Machine-learning estimates, not calculations

P42/mnm Bi2MgO6(110) on R-3m AgInO2(01-12); ML-predicted r2SCAN+rVV10; W_sep 1.8 J m⁻²